1. SrZr0.5Hf0.5O3–potassium tantalate heterointerface, (001) orientation, at the in-plane lattice constant of SrTiO3: an ML model of a dielectric-dependent hybrid + spin-orbit coupling (remark: this method failed a lab check) band offset VBM(first layer) − VBM(second layer) -0.09 eV
2. β-In0.25Ga1.75O3–β-Al0.25In0.25Ga1.5O3 heterointerface, (010) orientation, at the in-plane lattice constant of β-Al0.25In0.25Ga1.5O3: an ML model of a dielectric-dependent hybrid + spin-orbit coupling (remark: this method failed a lab check) band offset VBM(first layer) − VBM(second layer) -0.05 eV
3. BiYO3/PbHf0.25Ge0.75O3 on SrHf0.75Ti0.25O3(001): an ML model of a dielectric-dependent hybrid + spin-orbit coupling (remark: this method failed a lab check) band offset VBM(first layer) − VBM(second layer) 0.31 eV
4. Ba0.5Ca0.5Hf0.25Sn0.75O3–silver tantalate heterointerface, (001) orientation, at the in-plane lattice constant of Ba0.5Sr0.5TiO3: an ML model of a dielectric-dependent hybrid + spin-orbit coupling (remark: this method failed a lab check) band offset VBM(first layer) − VBM(second layer) -1.20 eV
5. sodium niobate–Sr0.5Pb0.5Hf0.5Ti0.5O3 heterointerface, (001) orientation, at the in-plane lattice constant of LaAlO3: an ML model of a dielectric-dependent hybrid + spin-orbit coupling (remark: this method failed a lab check) band offset VBM(first layer) − VBM(second layer) -1.39 eV
6. Ca0.5Pb0.5SnO3–strontium zirconate heterointerface, (001) orientation, at the in-plane lattice constant of LaInO3: an ML model of a dielectric-dependent hybrid + spin-orbit coupling (remark: this method failed a lab check) band offset VBM(first layer) − VBM(second layer) 1.07 eV
7. barium titanate–Ca0.5Pb0.5ZrO3 heterointerface, (001) orientation, at the in-plane lattice constant of NdScO3: an ML model of a dielectric-dependent hybrid + spin-orbit coupling (remark: this method failed a lab check) band offset VBM(first layer) − VBM(second layer) -0.82 eV
8. β-AlGaO3/β-Al1.5Ga0.5O3 on β-Al0.5In0.5GaO3(001): an ML model of a dielectric-dependent hybrid + spin-orbit coupling (remark: this method failed a lab check) band offset VBM(first layer) − VBM(second layer) 0.20 eV
9. β-Al1.5In0.5O3–β-AlGaO3 heterointerface, (001) orientation, at the in-plane lattice constant of β-Al0.5Ga1.5O3: an ML model of a dielectric-dependent hybrid + spin-orbit coupling (remark: this method failed a lab check) band offset VBM(first layer) − VBM(second layer) -0.07 eV
10. KTa0.5Sb0.5O3–calcium stannate heterointerface, (001) orientation, at the in-plane lattice constant of SrTiO3: an ML model of a dielectric-dependent hybrid + spin-orbit coupling (remark: this method failed a lab check) band offset VBM(first layer) − VBM(second layer) 0.08 eV
11. lanthanum scandate–strontium stannate heterointerface, (001) orientation, at the in-plane lattice constant of LaAl0.25Sc0.75O3: an ML model of a dielectric-dependent hybrid + spin-orbit coupling (remark: this method failed a lab check) band offset VBM(first layer) − VBM(second layer) 0.72 eV
12. PbHfO3/SrZrO3 on KTaO3(001): an ML model of a dielectric-dependent hybrid + spin-orbit coupling (remark: this method failed a lab check) band offset VBM(first layer) − VBM(second layer) 1.18 eV
13. Ca0.5Pb0.5Zr0.5Hf0.5O3–LaGa0.25Y0.75O3 heterointerface, (001) orientation, at the in-plane lattice constant of SrTiO3: an ML model of a dielectric-dependent hybrid + spin-orbit coupling (remark: this method failed a lab check) band offset VBM(first layer) − VBM(second layer) 1.08 eV
14. YLuO3–SrHf0.75Sn0.25O3 heterointerface, (001) orientation, at the in-plane lattice constant of K0.5Ag0.5Ta0.25Sb0.75O3: an ML model of a dielectric-dependent hybrid + spin-orbit coupling (remark: this method failed a lab check) band offset VBM(first layer) − VBM(second layer) 1.08 eV
15. sodium antimonate–barium titanate heterointerface, (001) orientation, at the in-plane lattice constant of LaGaO3: an ML model of a dielectric-dependent hybrid + spin-orbit coupling (remark: this method failed a lab check) band offset VBM(first layer) − VBM(second layer) -1.17 eV
16. Sr0.5Pb0.5TiO3–lanthanum scandate heterointerface, (001) orientation, at the in-plane lattice constant of GdScO3: an ML model of a dielectric-dependent hybrid + spin-orbit coupling (remark: this method failed a lab check) band offset VBM(first layer) − VBM(second layer) 0.96 eV
17. BaHf0.25Ti0.75O3–strontium hafnate heterointerface, (001) orientation, at the in-plane lattice constant of Sr0.5Pb0.5SnO3: an ML model of a dielectric-dependent hybrid + spin-orbit coupling (remark: this method failed a lab check) band offset VBM(first layer) − VBM(second layer) 0.62 eV
18. La0.5Y0.5Al0.5In0.5O3–calcium stannate heterointerface, (001) orientation, at the in-plane lattice constant of SrTiO3: an ML model of a dielectric-dependent hybrid + spin-orbit coupling (remark: this method failed a lab check) band offset VBM(first layer) − VBM(second layer) 0.63 eV
19. lanthanum gallate–K0.5Ag0.5NbO3 heterointerface, (001) orientation, at the in-plane lattice constant of Ba0.5Ca0.5TiO3: an ML model of a dielectric-dependent hybrid + spin-orbit coupling (remark: this method failed a lab check) band offset VBM(first layer) − VBM(second layer) -0.54 eV
20. SrZr0.5Ti0.5O3–Ba0.5Pb0.5SnO3 heterointerface, (001) orientation, at the in-plane lattice constant of PbSnO3: an ML model of a dielectric-dependent hybrid + spin-orbit coupling (remark: this method failed a lab check) band offset VBM(first layer) − VBM(second layer) -0.17 eV
21. β-In0.5Ga1.5O3/β-Ga2O3 on β-In0.25Ga1.75O3(−201): an ML model of a dielectric-dependent hybrid + spin-orbit coupling (remark: this method failed a lab check) band offset VBM(first layer) − VBM(second layer) 0.20 eV
22. strontium hafnate–BiGa0.5Lu0.5O3 heterointerface, (001) orientation, at the in-plane lattice constant of GdScO3: an ML model of a dielectric-dependent hybrid + spin-orbit coupling (remark: this method failed a lab check) band offset VBM(first layer) − VBM(second layer) -1.24 eV
23. β-In0.5Ga1.5O3–β-Al1.5In0.5O3 heterointerface, (010) orientation, at the in-plane lattice constant of β-Ga2O3: an ML model of a dielectric-dependent hybrid + spin-orbit coupling (remark: this method failed a lab check) band offset VBM(first layer) − VBM(second layer) 0.26 eV
24. PbZr0.25Ti0.75O3–lead metastannate heterointerface, (001) orientation, at the in-plane lattice constant of LaAl0.75Ga0.25O3: an ML model of a dielectric-dependent hybrid + spin-orbit coupling (remark: this method failed a lab check) band offset VBM(first layer) − VBM(second layer) 0.60 eV
25. β-AlGaO3/β-In0.25Ga1.75O3 on β-Al0.25Ga1.75O3(001): an ML model of a dielectric-dependent hybrid + spin-orbit coupling (remark: this method failed a lab check) band offset VBM(first layer) − VBM(second layer) -0.13 eV
26. SrHf0.25Sn0.75O3–lead hafnate heterointerface, (001) orientation, at the in-plane lattice constant of PbZr0.25Hf0.75O3: an ML model of a dielectric-dependent hybrid + spin-orbit coupling (remark: this method failed a lab check) band offset VBM(first layer) − VBM(second layer) -1.34 eV
27. LaAl0.75Y0.25O3–K0.5Na0.5NbO3 heterointerface, (001) orientation, at the in-plane lattice constant of SrZrO3: an ML model of a dielectric-dependent hybrid + spin-orbit coupling (remark: this method failed a lab check) band offset VBM(first layer) − VBM(second layer) -0.28 eV
28. potassium metaantimonate–KTa0.75Nb0.25O3 heterointerface, (001) orientation, at the in-plane lattice constant of K0.5Ag0.5NbO3: an ML model of a dielectric-dependent hybrid + spin-orbit coupling (remark: this method failed a lab check) band offset VBM(first layer) − VBM(second layer) -0.16 eV
29. β-AlIn0.5Ga0.5O3/β-Al0.75In0.5Ga0.75O3 on β-Al0.25In0.25Ga1.5O3(010): an ML model of a dielectric-dependent hybrid + spin-orbit coupling (remark: this method failed a lab check) band offset VBM(first layer) − VBM(second layer) -0.09 eV
30. potassium niobate–LaAl0.5Sc0.5O3 heterointerface, (001) orientation, at the in-plane lattice constant of K0.5Na0.5NbO3: an ML model of a dielectric-dependent hybrid + spin-orbit coupling (remark: this method failed a lab check) band offset VBM(first layer) − VBM(second layer) 0.08 eV
31. β-Al0.5Ga1.5O3–β-Al0.25In0.25Ga1.5O3 heterointerface, (010) orientation, at the in-plane lattice constant of β-Al0.75In0.5Ga0.75O3: an ML model of a dielectric-dependent hybrid + spin-orbit coupling (remark: this method failed a lab check) band offset VBM(first layer) − VBM(second layer) 0.08 eV
32. PbTiO3/Na0.5Ag0.5TaO3 on KTa0.25Nb0.75O3(001): an ML model of a dielectric-dependent hybrid + spin-orbit coupling (remark: this method failed a lab check) band offset VBM(first layer) − VBM(second layer) 0.73 eV